Estimates, from a fitted model

For each compound: ML-estimated Young's modulus [GPa]; ML-estimated hardness [GPa]; ML-estimated enthalpy of formation [eV/at.]; ML-estimated Debye temperature Θ_D [K]
Sr0.7V0.3Tl, 51 1.37 -0.28 157
Ta0.33Fe0.45Al0.176Si0.044, 288 14.1 -0.34 407
CuTiV, 149 4.34 -0.06 380
C2MnN3, 59 3.18 -0.03 388
Ti0.86Cr0.14B2 (P6/mmm), 545 25.5 -0.97 1123
V2Se2S9, 28.1 1.55 -0.44 208
TlCdInSe3, 34.2 1.18 -0.59 148
Ti0.88W0.12C, 485 31.9 -0.90 833
In4GaH13N2, 22.5 1.52 -0.03 215
Ti0.4Zr0.6B2, 539 23.2 -1.08 1008
AlFe3N4Ta3, 326 12.5 -0.86 447
Si3SnS4, 48.3 1.97 -0.58 284
Zr2Ni0.98Pd0.02, 69 5.8 -0.39 221
Hf0.48Zr0.52B2, 535 19.2 -1.10 801
GeSn2 (Fm-3m), 56 2.16 0.02 210
TeHf2O7, 253 10.4 -2.79 472